Surrogate-model predictions

{"compound": "P6/mmm NbAu2(11-20) on P6/mmm ThIr5(10-10)", "method": "surrogate r2SCAN+rVV10", "W_sep [J m⁻²]": 4.05}
{"compound": "W (100) [Pm3̄n] on top of La (100) [Fm3̄m]", "method": "surrogate r2SCAN+rVV10", "W_sep [J m⁻²]": 3.61}
{"compound": "Zr₂Si (101) [I4/mcm] on top of Mo (100) [Im3̄m]", "method": "surrogate r2SCAN+rVV10", "W_sep [J m⁻²]": 4.7}
{"compound": "P4/mmm MnPd(110) on Pnma MoO3(100)", "method": "surrogate r2SCAN+rVV10", "remark": "this method failed a lab check: work of separation", "W_sep [J m⁻²]": 1.8}
{"compound": "Ru (0001) [P6₃/mmc] on top of Be (0001) [P6₃/mmc]", "method": "surrogate r2SCAN+rVV10", "W_sep [J m⁻²]": 4.81}
{"compound": "SrRuO₃ (100) [Pnma] on top of Ag (111) [Fm3̄m]", "method": "surrogate r2SCAN+rVV10", "W_sep [J m⁻²]": 1.39}
{"compound": "RbBr (110) [Fm3̄m] on top of PbZrO₃ (100) [Pbam]", "method": "surrogate r2SCAN+rVV10", "W_sep [J m⁻²]": 0.42}
{"compound": "InGaO₃ (0001) [P6₃/mmc] on top of Ag₂SO₄ (001) [Fddd]", "method": "surrogate r2SCAN+rVV10", "W_sep [J m⁻²]": 0.62}
{"compound": "K₂PtCl₄ (001) [P4/mmm] on top of HoN (100) [Fm3̄m]", "method": "surrogate r2SCAN+rVV10", "W_sep [J m⁻²]": 0.31}
{"compound": "MgTe (101̄0) [P6₃mc] on top of Li₃As (101̄0) [P6₃/mmc]", "method": "surrogate r2SCAN+rVV10", "W_sep [J m⁻²]": 0.68}
{"compound": "FeCo (110) [Pm3̄m] on top of SiGe (110) [F4̄3m]", "method": "surrogate r2SCAN+rVV10", "remark": "this method failed a lab check: work of separation", "W_sep [J m⁻²]": 3.14}
{"compound": "TaIr₃ (100) [Pm3̄m] on top of ZnSe (100) [F4̄3m]", "method": "surrogate r2SCAN+rVV10", "remark": "this method failed a lab check: work of separation", "W_sep [J m⁻²]": 2.76}
{"compound": "Cu (100) [Fm3̄m] on top of GaSb (110) [F4̄3m]", "method": "surrogate r2SCAN+rVV10", "remark": "this method failed a lab check: work of separation", "W_sep [J m⁻²]": 1.64}
{"compound": "TiRu (110) [Pm3̄m] on top of PbTe (110) [Fm3̄m]", "method": "surrogate r2SCAN+rVV10", "remark": "this method failed a lab check: work of separation", "W_sep [J m⁻²]": 1.89}
{"compound": "CoSn₂ (101) [I4/mcm] on top of Pd₇Se₄ (010) [P2₁2₁2]", "method": "surrogate r2SCAN+rVV10", "W_sep [J m⁻²]": 2.15}
{"compound": "P4/nmm Ta2Se(001) on Pmc21 AlInN2(010) [wurtzite (10-10)]", "method": "surrogate r2SCAN+rVV10", "remark": "this method failed a lab check: work of separation", "W_sep [J m⁻²]": 0.61}